CoSi2(111)/monolayer PdS2 by ML-r2SCAN+rVV10 with HSE06 band edges (remark: this method failed a lab check) → n-type Schottky barrier 0.8 eV
YMgGaO4 (space group Pnma, No. 62) by ML-r2SCAN and HSE06 → high-frequency dielectric constant 3.3
GaNb3N6 (space group Cmc2_1, No. 36) by ML-r2SCAN → ΔH_f -0.9 eV atom⁻¹
indium-germanium-selenium glass (22 at.% In, 25 at.% Ge and 53 at.% Se) by ML-r2SCAN+rVV10 (remark: a learned potential made the glass) → ρ 5.2 g/cm^3
Na4SnIn2S6 (space group C2, No. 5) by ML-r2SCAN → average LTC at room temperature excluding isotope scattering, from r2SCAN Boltzmann transport calculations 0.9 W/mK
Ca2SiS5O3 (space group Imma, No. 74) by ML-r2SCAN+rVV10 → modulus of elasticity in shear 22 GPa
CaPt3P2F2 (space group C2/m) by ML-r2SCAN → ΔH_f -1.7 eV atom⁻¹
Sr2Y8GeO13 (space group C2/c, No. 15) by ML-r2SCAN → estimated energy band gap 0.7 eV
Y2ReB6 (space group Pbam, No. 55) by ML-PBEsol → resistivity ρ at 300 K 55 uOhm cm
Mo6CrRe2C9 (space group P-62m) by ML-HSE06 → estimated energy band gap 0.0 eV
Ba2AgSb (space group Fm-3m, No. 225) by ML-r2SCAN+rVV10 → effective mass of a hole (m*_h) 0.20 m₀
Be8BAsSe2S6 (space group P3m1, No. 156) by ML-HSE06 → estimated energy band gap 2.5 eV
Mn2Ga9 (space group P21/c) by ML-r2SCAN → bare plasma frequency ω_pl 2.6 eV
amorphous Ti43Zr35Fe22 oxide by ML-r2SCAN with HSE06's shift (remark: a learned potential made the glass; this method failed a lab check) → estimated optical band gap (Tauc) 4.1 eV
AgInTeSe (space group Cc, No. 9), H interstitial by ML-HSE06 (remark: further charges may be stable) → (0/+) level relative to the valence band maximum 0.9 eV
Li3Ho3TmF15 (space group Pmma, No. 51) by ML-r2SCAN → effective mass of a hole (m*_h) 11 m₀